Values estimated by a neural network for real and hypothetical materials (not calculations)

Formula	Symmetry	Case	Method	100 × τ_4ph⁻¹/τ_total⁻¹ for heat-carrying modes
WRb₂OCl₅	I4mm	at 300 K	ML-r²SCAN+U	22.4
Cd₄CrV₂O₁₂	P1	at 300 K	ML-r2SCAN	22.3
Li5V12Ag4As4Pd2O44	P-1	at 300 K	ML-r2SCAN	16.5
Zn₃Ba₂O₄Br₂	I4/mmm	at 300 K	ML-r2SCAN	14.8
RuYLiH₆	F4̄3m	at 300 K	ML-r2SCAN	13.4
Ru₂CuRa₆O₁₂	Fmm2	at 300 K	ML-r2SCAN	8.2
Ca2MgMoN4	Pmn21	at 300 K	ML-r2SCAN	3.42
Ge2CrO6	P-1	at 300 K	ML-r²SCAN+rVV10	3.90
B₄CO₄	Cmc2₁	at 300 K	ML-r2SCAN	1.68
SnRa₂Te₄	I4̄2m	at 300 K	ML-r²SCAN+rVV10	13.9
KRuAsO4	P21/c	at 300 K	ML-r²SCAN+U	16.5
ordered CaTe₀.₅Se₀.₂₅S₀.₂₅	Pm	at 300 K	ML-r²SCAN+rVV10	8.3